Read every value below as a machine-learned estimate of what the stated method would give, not as a calculation or measurement. Some random noise has been added.

Note on a single Be atom replacing Ge placed at the VNi2 (relaxed from COD 1523674)-on-Ge(001) interface (remark: an idealized interface): minimum segregation energy (interface minus semiconductor interior, at the most favourable site) with ML-estimated r2SCAN is -1.4 eV.
Our ML-estimated r2SCAN estimate of the segregation energy (negative when the best interface site is more stable than a site inside the semiconductor) for Cr at an interstitial site at the junction of Nb3Ge and Si(111) (remark: an idealized interface) is about -2.07 eV.
The dopant segregation energy (best interface site relative to the semiconductor interior, negative if the interface is preferred) for Zn on the Si sublattice at the SiGe(110) face beneath a layer of Na (bcc) (remark: an idealized interface), according to ML-estimated r2SCAN, is -1.11 eV.
[ML-estimated r2SCAN] The interfacial dopant segregation energy for interstitial Ni placed at the V3B2-on-Si(111) interface (remark: an idealized interface) is -1.52 eV.
If you need the segregation energy (final minus initial energy as the dopant leaves the semiconductor interior for the best interface site) for In substituting for Si at the interface that SiGe(110) forms with Re (remark: an idealized interface), ML-estimated r2SCAN gives -0.7 eV.
At the ML-estimated r2SCAN level, the solute segregation energy (energy with the dopant at its preferred interface site less that with it in the semiconductor) for one Zn atom in place of a host Si atom at the Hf5Si3/Si(111) interface (remark: an idealized interface) is about -1.52 eV.
With exchange and correlation described by ML-estimated r2SCAN, the interfacial segregation energy for the C-on-Si substitution at an interface site in the NbGe2/Si(110) stack (remark: an idealized interface) is -0.51 eV.
Within the ML-estimated r2SCAN approximation, the best-site segregation energy for the Ru_i defect at the Si(110) face beneath a layer of Ni3Ge (remark: an idealized interface) takes the value -2.5 eV.
For a single Pd interstitial sitting between the Pt (fcc) film and the Si(110) surface (remark: an idealized interface), ML-estimated r2SCAN gives the segregation energy (energy change on moving the dopant from inside the semiconductor to its most stable interface site) as -1.52 eV.
The ML-estimated r2SCAN result for the segregation energy (final minus initial energy as the dopant leaves the semiconductor interior for the best interface site) of the F interstitial at the interface that Si(110) forms with ScAl3 (Cu3Au type) (remark: an idealized interface) is about -2.1 eV.
At the ML-estimated r2SCAN level, the best-site segregation energy for a single S atom replacing Si at the interface of PdGa (relaxed from COD 8103055) on Si(110) (remark: an idealized interface) is -2.54 eV.
ML-estimated r2SCAN puts the segregation energy (dopant energy at the best interface site minus that inside the semiconductor) for a single H interstitial at the Pd2B/Si(001) interface (remark: an idealized interface) at -0.95 eV.
What does ML-estimated r2SCAN give for the interface segregation energy of C at an interstitial site at the interface between FeB4 and Si(110) (remark: an idealized interface)? -1.7 eV.
Within the ML-estimated r2SCAN approximation, the dopant segregation energy for V on Ge(001) with Te substituting for Ge at the interface (remark: an idealized interface) takes the value -2.4 eV.
We consider B at a site normally held by Si sitting between the amorphous ErLaO3 film and the Si(001) surface (remark: an idealized interface; a learned potential made the glass), for which the ML-estimated r2SCAN best-site segregation energy is -0.5 eV.
ML-estimated r2SCAN solute segregation energy (energy with the dopant at its preferred interface site less that with it in the semiconductor) for Bi on the Ge sublattice at the interface that Ge(001) forms with Sc5Si3 (remark: an idealized interface): about -2.2 eV.
